## ordered Mg0.25Cd0.75Te(100) surface in #215, from the bulk band edges
ML-r2SCAN+rVV10 results
ionization potential (IP): 5.58 eV

## Fr2Cs2NaLiCl6 in Pna21, (310) surface, from the bulk band edges
ML-HSE06 results
ionization potential (IP): 6.51 eV

## TlCuO(10-1) surface in #12, from the bulk band edges
ML-r2SCAN+U results
ionization potential (IP): 4.24 eV

## LiDyO2 in P21, (001) surface, from the bulk band edges
ML-HSE06 results
remark: 4f levels left out
ionization potential (IP): 6.21 eV

## ZnFe2O4 (ZFO) in #160, (40-41) surface, from the bulk band edges
ML-r²SCAN results
ionization potential (IP): 5.78 eV

## InNbO4 in C2/m, (010) surface, from the bulk band edges
ML-HSE06 results
ionization potential (IP): 7.81 eV

## AgBiSe2 (silver bismuth selenide) in #166, (0001) surface, from the bulk band edges
ML-HSE06 results
ionization potential (IP): 4.84 eV

## V2Te9 in C2/c, (010) surface, from the bulk band edges
ML-HSE06 results
ionization potential (IP): 5.09 eV

## AgVAsO6 in P1, (001) surface, from the bulk band edges
ML-r²SCAN results
ionization potential (IP): 7.04 eV

## Sr2CaTi3O9(110) surface in #42, from the bulk band edges
ML-r2SCAN+U results
ionization potential (IP): 6.48 eV

## Mn3Al2O8(120) surface in #12, from the bulk band edges
ML-r2SCAN+U results
ionization potential (IP): 6.43 eV

## MgIrF6 in R-3, (10-11) surface, from the bulk band edges
ML-HSE06 results
ionization potential (IP): 9.05 eV